Output of a DFT surrogate for real and hypothetical materials (not first-principles results).

We ran an ML model of an independent-particle absorption spectrum (r2SCAN+rVV10, shifted to HSE06's gap) on LiCoGaSe₃ (space group Cm) and found that its refractive index n (λ = 589 nm) is 2.6. We ran ML-DFT (r2SCAN) on MgAg2Sn2Bi (space group C2/m) and found that its average sound speed v_avg is 1.4 km s⁻¹. We ran ML-DFT (r2SCAN) on Sc₅Zn₂Ga₂ (space group P1̄) and found that its ε2^inter(2 eV) is 15. We ran ML-r2SCAN+rVV10 on AgBSe₃ (space group I4̄) and found that its C66 is 19 GPa. We ran ML-DFT (r2SCAN) on Au4PtY (space group C2/m) and found that its ε2^inter(0.75 eV) is 39. When Cu(001) on PbF2(111) (fluorite structure) is calculated with ML-r2SCAN+rVV10 (remark: this method failed a lab check), the contact angle (CA) is 130 degrees. We ran ML-DFT (r2SCAN) on EuLa2F8 (space group Cm) and found that its separation of the two highest valence bands in the VBM spin channel is 0.01 eV. We ran ML-DFT (r2SCAN) on a neutral N vacancy in MgB₉N (space group R3̄m) (N-rich) and found that its formation energy before geometry optimization is 6 eV.